Formula; Space group; System; Method; Remark; IP [eV]
Ba2MgSb2(0 1 0) surface; #72; -; ML-r²SCAN+rVV10; -; 3.15
Na2SeBr4Cl2(1 0 5) surface; #139; -; ML-r²SCAN; -; 6.88
Ga2SiSe; Pna21; (010) surface; ML-r²SCAN; -; 5.11
CuSrCeHfO6(1 -1 2) surface; #2; -; ML-r²SCAN; -; 5.63
Cs2SmYSi2S8; Pmma; (011) surface; ML-r²SCAN+rVV10; 4f levels left out; 4.79
CrThSeO6(10-12) surface; #163; -; ML-r²SCAN+U; -; 5.46
Zn2GaAg3SeS7; P21/c; (112) surface; ML-r²SCAN; -; 5.59
Na2MnPtO4(1 1 1) surface; #10; -; ML-r²SCAN; -; 3.69